Output of a DFT surrogate for materials that may not exist.

We ran ML-DFT-r2SCAN on the (110) surface of Ba6Sc3SbP8 [Pnnm] (from the bulk band edges) and found that its E_vac − E_VBM is 3.4 eV.
We ran ML-DFT-r2SCAN on the (001) surface of MgBeC [P4/nmm] (from the bulk band edges) and found that its E_vac − E_VBM is 2.5 eV.
When a (001)-oriented surface of yttrium scandium iridium iodide (Y3Sc9Ir2I20) [P-1] (from the bulk band edges) is calculated with ML-r2SCAN+rVV10, the E_vac − E_VBM is 4.2 eV.
We ran ML-DFT-r2SCAN on a (201)-oriented surface of zinc yttrium copper oxide (ZnY2CuO5) [Pnma] (from the bulk band edges) and found that its E_vac − E_VBM is 5.0 eV.
When the (101) surface of K2MgPuSe4 [P2/m] (from the bulk band edges) is calculated with ML-DFT-HSE06, the E_vac − E_VBM is 4.9 eV.
When a (11-23)-oriented surface of calcium bismuth aluminum sulfide (Ca2BiAlS5) [P312] (from the bulk band edges) is calculated with ML-DFT-HSE06, the E_vac − E_VBM is 5.8 eV.
When a (010)-oriented surface of lithium gold selenide (Li3AuSe2) [Ibam] (from the bulk band edges) is calculated with ML-DFT-HSE06, the E_vac − E_VBM is 4.9 eV.
When a (001)-oriented surface of CaCrP2O7 [P-1] (from the bulk band edges) is calculated with ML-DFT-HSE06, the E_vac − E_VBM is 6.4 eV.
We ran ML-DFT-r2SCAN on the (10-10) surface of La3FeSiS7 [P63] (from the bulk band edges) and found that its E_vac − E_VBM is 3.8 eV.
When a (015)-oriented surface of magnesium chloride [Immm] (from the bulk band edges) is calculated with ML-DFT-HSE06, the E_vac − E_VBM is 9.0 eV.
We ran ML-DFT-r2SCAN on the (010) surface of Sr3(CO3)Br4 [Cm] (from the bulk band edges) and found that its E_vac − E_VBM is 6.5 eV.
When the (110) surface of MgF2 [Fm-3m] (from the bulk band edges) is calculated with ML-DFT-r2SCAN, the E_vac − E_VBM is 8.8 eV.